| Compound | Symmetry | Case | Theory | Remark | Result |
|---|---|---|---|---|---|
| Na2HgBaSe2S2 | C2 | (110) surface | ML-r2SCAN+rVV10 | - | surface energy σ 0.43 J/m^2 |
| cadmium telluride (001) contacted by rhenium diboride | - | - | ML-r2SCAN with HSE06 band edges | this method failed a lab check | n-type Schottky barrier height 0.39 eV |
| CaB2TeO6 | P-31c | - | ML-r2SCAN | - | clamped-ion dielectric permittivity ε(∞) 3.79 |
| TiIr3(100)/Zn3Mo2O9(101) stack | - | - | ML-r2SCAN+rVV10 | this method failed a lab check | work per unit area to separate the interface into two free surfaces 1.99 J/m^2 |
| gallium fluoride (01-12)/ditellurium pentoxide (001) stack | - | - | ML-r2SCAN+rVV10 | this method failed a lab check | work per unit area to separate the interface into two free surfaces 1.27 J/m^2 |
| Cu2ZnF8 | P21/c | - | ML-r2SCAN | - | electron band mass 2.71 m_e |
| yttrium scandium gallium nitride Y2Sc2GaN5 | P42/m | (100) face | ML-r2SCAN | - | ionization energy 3.95 eV |
| Ba-Ni-Ag compound Ba6NiAg2 | P21/c | (10-1) face | ML-r2SCAN+rVV10 | - | surface energy σ 0.41 J/m^2 |
| A15 Ta3Sn | - | (210) face | ML-r2SCAN | - | r2SCAN-calculated nitrogen adsorption energy ΔE_N -2.83 eV |
| K4Ag3HSe2 | C2/c | - | ML-GW (G0W0@r2SCAN) | - | predicted E_gap 2.85 eV |
| Ge0.14Sb0.17B0.17Se0.52 glass | - | - | an ML model of a learned potential | - | density ρ 4.45 g/cm³ |
| YGaTeO6 | P-31c | Y vacancy diffusion, ion charge: 3, path: the easiest | ML-r2SCAN+U on a learned potential's paths | - | migration energy ΔEm 3.32 eV |
| cesium magnesium zinc bromide Cs4Mg3ZnBr12 | P21 | - | ML-r2SCAN+rVV10 | - | hole mass 3.8 m_e |
| strontium yttrium germanide SrYGe3 | R3 | (3-1-24) face | ML-r2SCAN | - | work function 3.46 eV |
| Ca-Y-Zn compound CaYZn10 | Pmmm | (001) face | ML-r2SCAN | - | r2SCAN-calculated hydrogen adsorption energy ΔE_H -0.53 eV |
| Ba-Sr-Mg-Sn compound BaSrMg2Sn2 | P-3m1 | - | ML-r2SCAN | - | shear modulus 25.8 GPa |